Surrogate-model predictions

ThNiSn (110) (F-43m) on a CuInS2 (110) (I-42d) substrate by ML-estimated r2SCAN+rVV10 → work of separation (WoS) 1.7 J/m2
RuS2 (100) (Pa-3) on a K2Se3 (010) (Cmc2_1) substrate by ML-estimated r2SCAN+rVV10 → work of separation (WoS) 0.9 J/m2
Ir2P (111) (Fm-3m) on a GeSb2Te4 (0001) (R-3m) substrate by ML-estimated r2SCAN+rVV10 (remark: this method failed a lab check: work of separation) → work of separation (WoS) 1.2 J/m2
LiZn (110) (Fd-3m) on a Nb3Se4 (10-10) (P6_3/m) substrate by ML-estimated r2SCAN+rVV10 → work of separation (WoS) 1.3 J/m2
P63/mmc Pt2B(10-10) on P63/mmc Lu(0001) by ML-estimated r2SCAN+rVV10 → work of separation (WoS) 4.7 J/m2
SmRh (100) (Pm-3m) on a V3Sb (111) (Pm-3n) substrate by ML-estimated r2SCAN+rVV10 → work of separation (WoS) 4.3 J/m2
Hf2Si (101) (I4/mcm) on a NaF (100) (Fm-3m) substrate by ML-estimated r2SCAN+rVV10 (remark: this method failed a lab check: work of separation) → work of separation (WoS) 0.9 J/m2
Rh (111) coating on valentinite-type Sb2O3 (100) by ML-estimated r2SCAN+rVV10 (remark: this method failed a lab check: a work of adhesion's change between two substrates) → interfacial cleavage energy 0.8 J/m2
Pd (100) (Fm-3m) on a Ni2In3 (01-11) (P-3m1) substrate by ML-estimated r2SCAN+rVV10 → work of separation (WoS) 3.1 J/m2
InTe (100) (Fm-3m) on a NdHg (100) (Pm-3m) substrate by ML-estimated r2SCAN+rVV10 → work of separation (WoS) 2 J/m2
P-3m1 Ta2C(01-11) on Pnnm InS(010) by ML-estimated r2SCAN+rVV10 (remark: this method failed a lab check: work of separation) → work of separation (WoS) 2.7 J/m2
YPt3 (110) (Pm-3m) on a SrF2 (110) (Fm-3m) substrate by ML-estimated r2SCAN+rVV10 (remark: this method failed a lab check: work of separation) → work of separation (WoS) 1.6 J/m2
Ru (0001) coating on Sn-terminated orthorhombic perovskite-type SrSnO3 (010) by ML-estimated r2SCAN+rVV10 (remark: this method failed a lab check: a work of adhesion's change between two substrates) → interfacial cleavage energy 2.3 J/m2
ThS2 (011) (Pnma) on a GaF3 (10-14) (R-3c) substrate by ML-estimated r2SCAN+rVV10 → work of separation (WoS) 1.6 J/m2
Cd (10-10) (P6_3/mmc) on a BaTiO3 (11-20) (R3m) substrate by ML-estimated r2SCAN+rVV10 (remark: this method failed a lab check: work of separation) → work of separation (WoS) 0.7 J/m2
BaPd (010) (Cmcm) on a ScPdSb (110) (F-43m) substrate by ML-estimated r2SCAN+rVV10 (remark: this method failed a lab check: work of separation) → work of separation (WoS) 1.3 J/m2
Hf (0001) (P6_3/mmc) on a HfH2 (112) (I4/mmm) substrate by ML-estimated r2SCAN+rVV10 → work of separation (WoS) 3 J/m2
Sn2S3 (001) (Pnma) on a Xe (110) (Fm-3m) substrate by ML-estimated r2SCAN+rVV10 → work of separation (WoS) 0.1 J/m2
Im-3m K(111) on I4/mmm TaNi2(110) by ML-estimated r2SCAN+rVV10 → work of separation (WoS) 1.1 J/m2
KTbS2 (10-14) (R-3m) on a MgSiAs2 (001) (I-42d) substrate by ML-estimated r2SCAN+rVV10 → work of separation (WoS) 0.7 J/m2
Fm-3m Na2O(111) on P41212 TeO2(101) by ML-estimated r2SCAN+rVV10 → work of separation (WoS) 0.8 J/m2
Nb2C (100) (Pnma) on a TiB2 (10-11) (P6/mmm) substrate by ML-estimated r2SCAN+rVV10 → work of separation (WoS) 3.4 J/m2
Fm-3m TiN(100) on P42/mnm Ti2N(110) by ML-estimated r2SCAN+rVV10 → work of separation (WoS) 3.5 J/m2
Pm-3m NbO(100) on Pm-3m SrTl(110) by ML-estimated r2SCAN+rVV10 → work of separation (WoS) 1.7 J/m2
P4/mbm YB4(110) on Cmcm BaPd(010) by ML-estimated r2SCAN+rVV10 → work of separation (WoS) 1.9 J/m2
Pt (001) coating on Ta-terminated TaN (0001) (ε-TaN type) by ML-estimated r2SCAN+rVV10 (remark: this method has passed no lab check, and failed one on pairs that react) → interfacial cleavage energy 6.4 J/m2
Fe (110) (Im-3m) on a ScNiBi (110) (F-43m) substrate by ML-estimated r2SCAN+rVV10 (remark: this method failed a lab check: work of separation) → work of separation (WoS) 2.8 J/m2
NbGa3 (001) (I4/mmm) on a Sr3Ti2O7 (001) (I4/mmm) substrate by ML-estimated r2SCAN+rVV10 (remark: this method failed a lab check: work of separation) → work of separation (WoS) 1.7 J/m2
Pm-3n Nb3Te(100) on Cmcm Ta3N5(110) by ML-estimated r2SCAN+rVV10 (remark: this method failed a lab check: work of separation) → work of separation (WoS) 2.8 J/m2
AgScO2 (01-12) (R-3m) on a MgTe2 (100) (Pa-3) substrate by ML-estimated r2SCAN+rVV10 → work of separation (WoS) 0.6 J/m2
IrF3 (01-12) (R-3c) on a BN (110) (F-43m) substrate by ML-estimated r2SCAN+rVV10 → work of separation (WoS) 1.1 J/m2
Nb3B4 (101) (Immm) on a LaNi2 (110) (Fd-3m) substrate by ML-estimated r2SCAN+rVV10 → work of separation (WoS) 4.1 J/m2